Values estimated by a neural network for real and hypothetical materials

AlF3 (aluminum trifluoride) [R-3c, no. 167], substitutional O impurity at the F site by ML-HSE06 (remark: further charges may be stable) -> (0/+) charge transition level above the VBM 2.08 eV
MgBeO2 [Pna21], interstitial Mg by ML-HSE06 (remark: further charges may be stable) -> (0/+) charge transition level above the VBM 6.36 eV
Cd4BeS5 [I-4, no. 82], native Cd interstitial by ML-DD-RSH-CAM (remark: further charges may be stable) -> (0/+) charge transition level above the VBM 2.82 eV
SrAl4Te7W2S8 [P1, no. 1], native Sr interstitial by ML-HSE06 (remark: further charges may be stable) -> (0/+) charge transition level above the VBM 1.29 eV
Zn3In2Se6 [R3], V on Zn's site by ML-HSE06 (remark: further charges may be stable) -> (0/+) charge transition level above the VBM 1.17 eV
AgBiSe2 (silver bismuth diselenide) [R-3m, no. 166], H in an interstitial position by ML-r²SCAN with HSE06 band edges (remark: further charges may be stable) -> (0/+) charge transition level above the VBM 0.69 eV
BaZnO2 (barium zinc oxide) [P3121, no. 152], substitutional Sn impurity at the Zn site by ML-r²SCAN with HSE06 band edges (remark: further charges may be stable) -> (0/+) charge transition level above the VBM 2.92 eV
AlN (aluminium nitride) [P63mc, no. 186], substitutional Ta impurity at the Al site by ML-r²SCAN with HSE06 band edges (remark: further charges may be stable) -> (0/+) charge transition level above the VBM 4.39 eV
Ca(N3)2 (calcium diazide) [Fddd, no. 70], substitutional O impurity at the N site by ML-r²SCAN with HSE06 band edges (remark: further charges may be stable) -> (0/+) charge transition level above the VBM 1.84 eV
KHfS2F [P21/m], Cl on S's site by ML-r²SCAN with HSE06 band edges (remark: further charges may be stable) -> (0/+) charge transition level above the VBM 2.68 eV
Y3O4Br [Cmcm], F on O's site by ML-r²SCAN with HSE06 band edges (remark: further charges may be stable) -> (0/+) charge transition level above the VBM 5.31 eV
Cd4ZnS5 [R3m, no. 160], substitutional Mn impurity at the Zn site by ML-HSE06 (remark: further charges may be stable) -> (0/+) charge transition level above the VBM 0.01 eV
Li8N2Te [I41md], Eu on Li's site by ML-r²SCAN with HSE06 band edges (remark: further charges may be stable) -> (0/+) charge transition level above the VBM 2.81 eV
Ra2Gd2O5 [C2/m], F on O's site by ML-r²SCAN with HSE06 band edges (remark: further charges may be stable) -> (0/+) charge transition level above the VBM 4.12 eV
Al4(P2S6)3 [C2, no. 5], substitutional F impurity at the S site by ML-HSE06 (remark: further charges may be stable) -> (0/+) charge transition level above the VBM 1.43 eV
Ca2ZrTiSi2O10 [P-1, no. 2], substitutional Er impurity at the Ca site by ML-HSE06 (remark: further charges may be stable; 4f levels left out) -> (0/+) charge transition level above the VBM 3.98 eV